Machine-learning estimates for possibly hypothetical materials:

crystal; symmetry; system; theory; remark; result
amorphous Hf41Ba32Al27 oxide; -; -; ML-r2SCAN with HSE06's shift; "a learned potential made the glass; this method failed a lab check"; predicted Tauc gap 5.46 eV
InSbSe3; Cmc21, orthorhombic; -; ML-r²SCAN; -; G-modulus 11.4 GPa
Cs3GaBi2; Ibam; -; ML-HSE; -; predicted band gap Eg 0.61 eV
Cr16O15Ru; Immm, orthorhombic; neutral O vacancy defect (VO), under oxygen-rich conditions; ML-r²SCAN; -; formation energy E_f 4.33 eV
Rh2GaGe; P4/mmm, tetragonal; -; ML-r²SCAN; -; predicted band gap Eg 0.00 eV
cubic CdSe(111)A on an InSb(111)A substrate; -; -; ML-r2SCAN+rVV10 with HSE06 band edges; -; valence band step from InSb to CdSe -1.18 eV
a-Al2O3–Cu3Ca interface; -; -; ML-r²SCAN; "a learned potential made the glass; this method failed a lab check"; WF_eff 3.40 eV
a-As24Si15Se49Te12; -; -; an ML model of a learned potential; -; density ρ 3.91 g/cc
Co4Cu; I4/m; (110) surface; ML-BEEF-vdW, on RPBE's structures; -; BEEF-vdW hydrogen adsorption energy E_ads -0.34 eV
WN on AlN(000-1); -; -; ML-r²SCAN; -; interfacial energy -0.14 J m-2
Hf3Ge2; P4/mbm; (210) surface; ML-r²SCAN; -; γ_surf 2.00 J m-2
AuZn; P213, cubic; Zn/Au site exchange, charge: 0; ML-r²SCAN; -; swap energy ΔE_swap for two nearby atoms 0.59 eV
Mg12HfV4O18; P2/m, monoclinic; -; ML-r2SCAN+U; -; compression modulus 166 GPa
Sr2PdGa6; P-3m1; -; ML-r²SCAN; -; plasma frequency ωp 4.75 eV
Nb2CS2–single-layer ZrS3 interface; -; -; ML-r2SCAN+rVV10 with HSE06 band edges; this method failed a lab check; Ec − EF at the interface 1.04 eV
amorphous Ge10As6Te84; -; -; ML-r2SCAN+D3; a learned potential made the glass; energy of formation 0.10 eV per atom